Estimated by a model fitted to DFT

| Crystal | Symmetry | Case | Functional | Remark | Result |
|---|---|---|---|---|---|
| bixbyite Y2O3 | - | Cl on O's site next to interstitial H | estimated HSE06 | shallow levels aren't counted | +2/0 thermodynamic level (from VBM) 3.21 eV |
| cubic BAs | F-43m | Si on the B sublattice paired with substitutional Sr on the B site at nearest-neighbour distance | ML-HSE06 | - | binding energy (positive if they attract) (between neutral defects) 1.46 eV |
| alpha-quartz SiO2 | P3221 | Mg on the Si site next to interstitial Na | surrogate HSE06 | - | Fermi-level-dependent binding energy at mid-gap 2.6 eV |
| bulk 2H-WS2 | - | +1 state of the interstitial Hf atom | surrogate HSE06 | - | migration barrier 1.56 eV |
| BN | F-43m | S at a site normally held by N and the Na_B substitutional defect side by side | ML-HSE06 | - | pair binding energy (Na_B(-1) + S_N(+1) → Na_B–S_N(0)) 1.58 eV |
| cubic ZnTe | - | interstitial C next to interstitial K | ML-predicted HSE06 | - | binding energy (positive if they attract) (C_i(0) + K_i(+1) → C_i–K_i(+1)) 0.44 eV |
| ceria (CeO2) | Fm-3m | nearest-neighbor pair of a Cu atom at an interstitial site and an In atom occupying a Ce site | ML-predicted HSE06 | - | binding energy (positive if they attract) (In_Ce(-1) + Cu_i(0) → In_Ce–Cu_i(-1)) 0.69 eV |
| beta-Ga2O3 | C2/m | interstitial O beside an extra, interstitial Co atom | ML-HSE06 | shallow levels aren't counted | transition level for +1/0 relative to the VBM 2.39 eV |
| InGaZnO4 | P2/m | Ge_In substitutional defect and the Na_Zn substitutional defect on neighbouring sites, an ordered alloy | surrogate HSE06 | - | complex binding energy with E_F at the valence band's top 0.18 eV |
| α-CaF2 | - | N on F's site next to interstitial F | ML-predicted HSE06 | - | binding energy (positive if they attract) (N_F(+3) + F_i(0) → N_F–F_i(+3)) 2.39 eV |
| HfO2 | Pca21 | In on Hf's site next to Lu on Hf's site | surrogate HSE06 | shallow levels aren't counted | ε(+2/+1) − E_V 0.36 eV |
| monoclinic ZrO2 | - | one Al atom in place of a host Zr atom next to As occupying one O site | surrogate HSE06 | - | energy gain upon Al_Zr(-1) + As_O(+7) → Al_Zr–As_O(+6) 3.53 eV |
| germanium | - | substitutional Pd on the Ge site immediately neighbouring Cd occupying one Ge site | ML-predicted HSE06 | - | binding energy for E_F pinned at the valence band's top 1.17 eV |
| wurtzite GaN | P63mc | Ca_Ga-N_i complex | ML-predicted HSE06 | shallow levels aren't counted | transition level above valence band (+1/0) 0.96 eV |
| β-Si3N4 | - | Ti on Si's site next to Ti on Si's site | ML-predicted HSE06 | - | binding energy of the pair in charge state -2 -0.24 eV |
| Si2N2O | Cmc21 | S-on-N substitution adjacent to the V_O defect | ML-estimated HSE06 | shallow levels aren't counted | transition level for +1/0 relative to the VBM 4.54 eV |
| hexagonal La2O3 | - | complex of C replacing a La atom and N in place of one O atom | ML-HSE06 | shallow levels aren't counted | energy of the +8/+6 transition above the valence band top 0.41 eV |
| α-Al2O3 | - | nearest-neighbor pair of a Zr atom occupying an Al site and Se at an O site | ML-estimated HSE06 | shallow levels aren't counted | energy of the 0/-1 transition above the valence band top 7.01 eV |
| rutile GeO2 | - | silicon replacing a germanium atom beside iron substituting for germanium | ML-HSE06 | - | energy gain upon Fe_Ge(-1) + Si_Ge(0) → Fe_Ge–Si_Ge(-1) 0.1 eV |
| 3C-SiC | F-43m | substitutional B on the Si sublattice next to interstitial O | ML-estimated HSE06 | - | complex binding energy, B_Si(0) + O_i(0) → B_Si–O_i(0) 1.52 eV |
| diamond cubic Si | Fd-3m | K_Si-V_Si complex | ML-estimated HSE06 | shallow levels aren't counted | transition level for 0/-1 relative to the VBM 0.74 eV |
| hafnon, HfSiO4 | - | Cu on Si's site next to Sn on Si's site | ML-predicted HSE06 | shallow levels aren't counted | +1/0 level, VBM-referenced 0.54 eV |
| zinc-blende CdTe | F-43m | substitutional Sr on the Cd site and As occupying one Te site side by side | ML-estimated HSE06 | shallow levels aren't counted | ε(+1/-1) − E_V 0.27 eV |
| Sc2O3 | Ia-3 | Y migration by the vacancy mechanism, bixbyite, on Sc's site, paired with a vacancy of Sc, charge -3 | surrogate HSE06 | - | migration barrier 2.73 eV |